{"compound": "AlY2C", "space_group": "P6_3/mmc", "system": "neutral missing yttrium atom, Y-rich growth conditions", "method": "ML-r2SCAN", "defect formation energy [eV]": 3.62}
{"compound": "RhCu3O6", "space_group": "R3", "system": "neutral missing rhodium atom, Rh-rich growth conditions", "method": "ML-r2SCAN", "defect formation energy [eV]": 4.83}
{"compound": "Ti2CaO4", "space_group": "Cmcm", "system": "neutral missing oxygen atom, O-rich growth conditions", "method": "ML-r²SCAN+U", "defect formation energy [eV]": 6.48}
{"compound": "ordered Sr1.5Ca1.5N", "space_group": "Cm", "system": "neutral missing nitrogen atom, N-rich growth conditions", "method": "ML-r2SCAN", "defect formation energy [eV]": 2.24}
{"compound": "Cu3Zr4N4S4", "space_group": "R-3m", "system": "neutral N vacancy, N-rich", "method": "ML-r2SCAN", "defect formation energy [eV]": 2.09}
{"compound": "Y3Sb3Pd5Au4", "space_group": "P4/nmm", "system": "neutral Pd vacancy, Pd-rich", "method": "ML-r²SCAN+rVV10", "defect formation energy [eV]": 0.57}
{"compound": "Ni3IrY4", "space_group": "Im-3m", "system": "neutral missing yttrium atom, Y-rich growth conditions", "method": "ML-r2SCAN", "defect formation energy [eV]": 2.59}
{"compound": "Y2Nb5C5", "space_group": "P-1", "system": "neutral C vacancy, C-rich", "method": "ML-r2SCAN", "defect formation energy [eV]": 2.01}
{"compound": "Pd2P", "space_group": "P-62m", "system": "neutral missing palladium atom, Pd-rich growth conditions", "method": "ML-r2SCAN", "defect formation energy [eV]": 0.44}
{"compound": "Zn9Pt2Ca3", "space_group": "Immm", "system": "neutral missing zinc atom, Zn-rich growth conditions", "method": "ML-r2SCAN", "defect formation energy [eV]": 0.92}
{"compound": "CaAg2GeS4", "space_group": "I222", "system": "neutral S vacancy, S-rich", "method": "ML-r2SCAN", "defect formation energy [eV]": 1.47}
{"compound": "Cu3Pt2La3", "space_group": "Cmcm", "system": "neutral missing copper atom, Cu-rich growth conditions", "method": "ML-r2SCAN", "defect formation energy [eV]": 0.36}